1. calcium platinum oxide Ca2Pt3O8 (R-3m), absolute temperature 300 K: ML-r2SCAN κ_L at 100 nm grain size 12.6 W m⁻¹ K⁻¹
2. V5CSn2 (P-4m2): ML-r2SCAN hyperbolic spectral bandwidth Δ(ħω) 0.000 eV
3. cobalt nickel phosphide Co7NiP4 (C2): ML-r2SCAN ΔE_f with SOC -0.38 eV/atom
4. Mg2CaZn2Se5 (I-4m2): ML-r²SCAN+rVV10 estimated lowest direct energy gap with spin–orbit effects 2.11 eV
5. La-Mg-In compound La6MgIn2 (P-62m): ML-r2SCAN net magnetic moment μ 0.131 μ_B/atom
6. Sr3Nd2Ge3O12 (Ia-3d): ML-r2SCAN Fröhlich α (electrons) 2.10
7. Sc-Pd-Cu-In compound ScPdCuIn (F-43m): ML-r2SCAN lowest plasmon energy 12.6 eV
8. Sr-Ba-Pd-Pt compound SrBaPdPt (Amm2): ML-r2SCAN unscreened Drude plasma frequency ħω_p 1.38 eV
9. potassium zinc antimonide K4ZnSb2 (R-3m), absolute temperature 300 K: ML-r²SCAN+rVV10 heat-capacity-weighted anharmonic linewidth (% of frequency) 3.85
10. rhodium gallium germanide RhGaGe (P21/m): ML-r2SCAN ⟨ε_2^inter⟩ (800–2500 nm) 27.9
11. Cr-Ti-Ni compound CrTiNi3 (C2/m): ML-r2SCAN product of resistivity and electron mean free path along the least favourable axis 34.2 ×10⁻¹⁶ Ω m²
12. AsO2I (Cc): ML-r2SCAN highest polar LO phonon frequency 927 cm-1
13. Sr4P2PbSe9 (P-1): ML-r²SCAN+rVV10 electron effective mass along the c axis 0.98 m0
14. SiVMoO6 (C2): ML-r²SCAN+U shifted to the HSE06 gap n at 589 nm 2.63
15. Ag3Bi3ZrS8 (R-3m): ML-HSE06 estimated direct band gap 1.71 eV
16. copper platinum zirconium oxide Cu2PtZrO5 (Pnma), absolute temperature 300 K: ML-r2SCAN frequency ω at which the normalized cumulative κ_L reaches 90% 179 cm-1